Machine-learning estimates, not calculations

cubic SrCl2 (111) on a cubic BaF2 (111) substrate by surrogate r²SCAN+rVV10 -> W_sep 0.4 J m⁻²
VN (001) (rock salt type)–Rh (001) interface by surrogate r²SCAN+rVV10 (remark: this method has passed no lab check, and failed one on pairs that react) -> W_sep 2.9 J m⁻²
hexagonal LaZn5 (11-21) on a cubic CoGa (110) substrate by surrogate r²SCAN+rVV10 -> W_sep 2.5 J m⁻²
tetragonal MnIr (110) on a MgCu2-type YNi2 (110) substrate by surrogate r²SCAN+rVV10 -> W_sep 4 J m⁻²
full-Heusler Co2FeGa (111) on a yellow TlI (010) substrate by surrogate r²SCAN+rVV10 (remark: this method failed a lab check: work of separation) -> W_sep 1 J m⁻²
pyrite CoS2 (100) on a SiO2 (001) [P41212] substrate by surrogate r²SCAN+rVV10 (remark: this method failed a lab check: work of separation) -> W_sep 0.8 J m⁻²
I41/amd WB(001) on P42/mnm SnO2(110) by surrogate r²SCAN+rVV10 (remark: this method failed a lab check: work of separation) -> W_sep 1.5 J m⁻²
W2C (111) (ζ-Fe2N type)–Cu (111) interface by surrogate r²SCAN+rVV10 (remark: this method has passed no lab check, and failed one on pairs that react) -> W_sep 3.2 J m⁻²
trigonal Ni2In3 (01-11) on a hexagonal WN (0001) substrate by surrogate r²SCAN+rVV10 -> W_sep 3.4 J m⁻²
Fd-3m YNi2(100) on P-6m2 WN(10-12) by surrogate r²SCAN+rVV10 -> W_sep 3.9 J m⁻²
hexagonal LaCu2 (10-11) on a face-centered cubic Al (111) substrate by surrogate r²SCAN+rVV10 -> W_sep 2.3 J m⁻²
tetragonal Ta3B2 (100) on an orthorhombic LaRh (010) substrate by surrogate r²SCAN+rVV10 -> W_sep 2.6 J m⁻²